Machine-learning estimates, not calculations

Indium replacing a hafnium atom paired with a nitrogen interstitial in monoclinic HfO2 was studied in surrogate HSE06, where its binding energy for In_Hf(-1) + N_i(+3) → In_Hf–N_i(+2) equals 1.35 eV.